Estimates for ideal, clean interfaces

Compound; Functional; Remark; Work of separation W_sep [J m-2]
film of LaTe(100) on YNiSb(100); surrogate r²SCAN+rVV10; this method failed a lab check: work of separation; 1.8
film of HgPo(110) on Ti2C(100); surrogate r²SCAN+rVV10; -; 2.2
film of PtSe2(0001) on Sc3InN(100); surrogate r²SCAN+rVV10; -; 1.9
Pm-3m VTc(110) on I-42d CuAlTe2(110); surrogate r²SCAN+rVV10; this method failed a lab check: work of separation; 2.2
film of PbTi3O7(100) on Ca2Nb2O7(110); surrogate r²SCAN+rVV10; -; 1.1
film of Sc2O2S(0001) on Pr2O2Te(101); surrogate r²SCAN+rVV10; -; 0.5
Cmmm Nb5B6(010) on I4/mmm SrO2(001); surrogate r²SCAN+rVV10; this method failed a lab check: work of separation; 5.4
C2/m Ni3Sn4(001) on Pm-3m TmAu(110); surrogate r²SCAN+rVV10; -; 2.3
film of AlNbO4(001) on Ba2Bi2O5(100); surrogate r²SCAN+rVV10; -; 0.7
Zr(0001) on a VC(110) substrate; surrogate r²SCAN+rVV10; this method has passed no lab check, and failed one on pairs that react; 5.7
Rh(111) on a ScN(001) substrate; surrogate r²SCAN+rVV10; this method failed its lab check; 2.5
film of BaGeF6(01-12) on trigonal GeO2(01-11); surrogate r²SCAN+rVV10; -; 1.3
film of Al(111) on LuPd(100); surrogate r²SCAN+rVV10; -; 2.9
Fm-3m Ag(111) on Pm-3m HoTl(111); surrogate r²SCAN+rVV10; -; 1.8
film of RuAl(110) on Pd2Ge(10-10); surrogate r²SCAN+rVV10; -; 3.6
P63/mmc Cd(0001) on C2/c ZrMo2O8(20-1); surrogate r²SCAN+rVV10; this method failed a lab check: work of separation; 0.5
film of Ni3N(10-11) on LaMg2(110); surrogate r²SCAN+rVV10; -; 3.6
P4/mbm Nb3Si2(100) on Pm-3m TmIn3(110); surrogate r²SCAN+rVV10; -; 2.8
film of ZrRh3(100) on CsCl(110); surrogate r²SCAN+rVV10; this method failed a lab check: work of separation; 0.7
film of Mo2N(001) on HfC(100); surrogate r²SCAN+rVV10; -; 2.4
P-31m Li2ZrF6(10-11) on P42/mnm TiO2(110); surrogate r²SCAN+rVV10; -; 0.7
film of BaBiO3(111) on MgGeAs2(001); surrogate r²SCAN+rVV10; -; 2.2
film of W2B(101) on Cu(111); surrogate r²SCAN+rVV10; -; 3.8
P4/mmm MnPt(001) on Cmcm LaRh(010); surrogate r²SCAN+rVV10; -; 2.9
film of TiAl3(001) on YScO3(100); surrogate r²SCAN+rVV10; this method failed a lab check: work of separation; 1.8
film of YB12(111) on tetragonal GeO2(101); surrogate r²SCAN+rVV10; this method failed a lab check: work of separation; 3.2
film of HfW2(100) on MoP(0001); surrogate r²SCAN+rVV10; -; 5.5
film of LaPd3(100) on YSe(100); surrogate r²SCAN+rVV10; -; 2.6
film of β-W(111) on LaH2(111); surrogate r²SCAN+rVV10; -; 3.2
film of Nb(110) on NbPd3(001); surrogate r²SCAN+rVV10; -; 5.1
film of Pt(110) on TiS2(0001); surrogate r²SCAN+rVV10; this method failed a lab check: work of separation; 1.7
film of NdSb(100) on NbAs(001); surrogate r²SCAN+rVV10; -; 2.4